Neural-network predictions for real and hypothetical materials.

Within ML-r²SCAN, BaCa(O₂)₂ [C2] is found to have a maximum thin-film energy harvesting figure of merit of 0.27 GPa.

Ce₂Ni₈Ge₂Bi₃ [P6̄2m] was studied in ML-r²SCAN, where its mass per unit volume equals 9.8 g cm⁻³.

CaY2B6Ir10 [P42/n] was studied in ML-r²SCAN, where its transverse contraction ratio equals 0.307.

RbY₂InSe₄ [C222₁] was studied in ML-r2SCAN+rVV10 and r2SCAN, where its Froehlich coupling parameter of the electron polaron equals 2.33.

P-6m2 NbN(10-10) on Ia-3 Sc2O3(110) was studied in ML-r2SCAN+rVV10, where its dipole-induced potential shift at the interface equals 2.15 eV.

distrontium silicide [Pnma] was studied in ML-HSE06, where its optical birefringence equals 0.106.

Within ML-r²SCAN, Hf₃PtAl₃Si₂ [P6̄2m] is found to have a volume-specific absorption cross-section σ_abs/V of a small sphere in H₂O (700–1350 nm) of 4.49 μm²/μm³.

Within ML-r²SCAN, Sc15V3Zn8Au4 [P4/mmm] is found to have a Debye temperature (ΘD) of 342 K.